Neural-network predictions for real and hypothetical materials (not simulated directly):

With ML-r2SCAN+rVV10 with HSE06 band edges, we obtain for Ni(111) on a CeO2(110) substrate a barrier height ΦBn of 0.90 eV. With ML-r2SCAN+rVV10 with HSE06 band edges, we obtain for NiAl(110) on a ZrSiO4(100) substrate a barrier height ΦBn of 1.85 eV. With ML-r2SCAN+rVV10 with HSE06 band edges, we obtain for Rh(111) on LaGaO3(100) (orthorhombic perovskite structure) a barrier height ΦBn of 2.41 eV. Calculations on Co(0001) on a CaF2(111) substrate with ML-r2SCAN+rVV10 with HSE06 band edges yield a barrier height ΦBn of 3.79 eV. Calculations on Pd(111) on a K-ended KMgF3(001) substrate with ML-r2SCAN+rVV10 with HSE06 band edges yield a barrier height ΦBn of 5.92 eV. Calculations on AgMg(110) on a Sr-ended SrHfO3(010) substrate with ML-r2SCAN+rVV10 with HSE06 band edges yield a barrier height ΦBn of 2.19 eV. Calculations on V(110) on a ZnWO4(010) substrate with ML-r2SCAN+rVV10 with HSE06 band edges yield a barrier height ΦBn of 0.43 eV. Calculations on Ba(110) on an YF3(010) substrate with ML-r2SCAN+rVV10 with HSE06 band edges yield a barrier height ΦBn of 1.95 eV. Calculations on Os(0001) on a BeO(10−10) substrate with ML-r2SCAN+rVV10 with HSE06 band edges yield a barrier height ΦBn of 5.64 eV. With ML-r2SCAN+rVV10 with HSE06 band edges, we obtain for CoAl(110) on an YF3(111) substrate a barrier height ΦBn of 3.85 eV. Calculations on Sb(0001) on a brookite-structured TiO2(110) substrate with ML-r2SCAN+rVV10 with HSE06 band edges yield a barrier height ΦBn of 0.55 eV. Calculations on Cu3Au(111) on a MgAl2O4(001) substrate with ML-r2SCAN+rVV10 with HSE06 band edges yield a barrier height ΦBn of 3.50 eV. Calculations on Fe(110) on a baddeleyite-structured ZrO2(111) substrate with ML-r2SCAN+rVV10 with HSE06 band edges yield a barrier height ΦBn of 1.27 eV. With ML-r2SCAN+rVV10 with HSE06 band edges, we obtain for CuPd(110) on an YPO4(100) substrate a barrier height ΦBn of 4.00 eV. Calculations on Cr(110) on ZnTiO3(0001) (ilmenite structure) with ML-r2SCAN+rVV10 with HSE06 band edges yield a barrier height ΦBn of 1.04 eV. With ML-r2SCAN+rVV10 with HSE06 band edges, we obtain for Ni(111) on a LaInO3(001) substrate a barrier height ΦBn of 1.58 eV.